Estimates for ideal, clean interfaces

Compound	Theory	Remark	Work of separation [J/m²]
MnIr(112) on a TmMg(100) substrate	ML-r2SCAN+rVV10	-	3.57
InGaP2(100) [zincblende (110)] on a Bi2Al4O9(100) substrate	ML-r2SCAN+rVV10	-	0.79
MgAg(111) on a ZrRh3(111) substrate	ML-r2SCAN+rVV10	-	2.9
TiAl3(112) on a NdMg2(111) substrate	ML-r2SCAN+rVV10	-	2.21
YPO4(100) covered by Fe(110)	ML-r2SCAN+rVV10	this method failed a lab check: a work of adhesion's change between two substrates	1
Pm-3m VTc(100) on I-42d AgAlSe2(101)	ML-r2SCAN+rVV10	this method failed a lab check: work of separation	2.5
P63/mmc AuSn(10-10) on P4/mmm FePt(101)	ML-r2SCAN+rVV10	-	2.21
α-W(111) on a LaPt2(100) substrate	ML-r2SCAN+rVV10	-	3.51
WC(10-10) on a NaBr(100) substrate	ML-r2SCAN+rVV10	this method failed a lab check: work of separation	0.33
Mo3Te4(01-12) on a Sr3SiO(100) substrate	ML-r2SCAN+rVV10	this method failed a lab check: work of separation	1.23
NdSb(100) on a TlBiTe2(10-14) substrate	ML-r2SCAN+rVV10	this method failed a lab check: work of separation	0.92
Nb3Si2(110) on a Pd2Si(10-10) substrate	ML-r2SCAN+rVV10	-	3.98